Machine-learning estimates, not calculations

P6₃/mcm Mn₅Ge₃(101̄0)/Fm3̄m Al(111) | ML-estimated r2SCAN+rVV10 | separation work 2.15 J m-2
P6/mmm MgB2(10-11) on Pnma GaO2H(100) | ML-estimated r2SCAN+rVV10 (remark: this method failed a lab check: work of separation) | separation work 1.12 J m-2
P6/mmm YSi₂(101̄1)/P6₃/mmc PtSn(101̄0) | ML-estimated r2SCAN+rVV10 | separation work 1.57 J m-2
Fm3̄m TbTe(100)/I4₁/amd Mg₂NF(001) | ML-estimated r2SCAN+rVV10 (remark: this method failed a lab check: work of separation) | separation work 0.91 J m-2
I4/mmm Mn₃Ga(001)/Fm3̄m CaO(100) | ML-estimated r2SCAN+rVV10 (remark: this method failed a lab check: work of separation) | separation work 1 J m-2
Pm3̄m FeRh(100)/Fm3̄m Pt(111) | ML-estimated r2SCAN+rVV10 | separation work 5.65 J m-2
Imm2 Cu₂SnTe₃(010)/Fm3̄m ScSb(100) | ML-estimated r2SCAN+rVV10 | separation work 0.45 J m-2
Fm3̄m Pt(100)/Fm3̄m Co₂FeAl(111) | ML-estimated r2SCAN+rVV10 | separation work 4.68 J m-2
Cmcm CrB(010)/P3̄m1 Ag₂F(101̄0) | ML-estimated r2SCAN+rVV10 | separation work 2.95 J m-2
Pm-3m NbIr3(100) on P42/mnm CoGa3(001) | ML-estimated r2SCAN+rVV10 | separation work 4.87 J m-2
Fm-3m HoS(100) on C2/m TaAs2(20-1) | ML-estimated r2SCAN+rVV10 | separation work 1.46 J m-2
P4₃2₁2 SiO₂(001)/Fm3̄m Cs₂TeBr₆(100) | ML-estimated r2SCAN+rVV10 | separation work 0.89 J m-2
Fm3̄m Pt(110)/Fm3̄m Rb₂S(111) | ML-estimated r2SCAN+rVV10 (remark: this method failed a lab check: work of separation) | separation work 0.94 J m-2
Fm3̄m Ni(111)/Pm3̄m YbPd(111) | ML-estimated r2SCAN+rVV10 | separation work 3.15 J m-2
Tl(0001) on a RuO₂(101) (rutile type) substrate | ML-estimated r2SCAN+rVV10 (remark: this method has passed no lab check, and failed one on pairs that react) | ideal work of separation (W_sep) 1.05 J m-2
I4/mmm In(001) on Fd-3m ScNi2(100) | ML-estimated r2SCAN+rVV10 | separation work 2.95 J m-2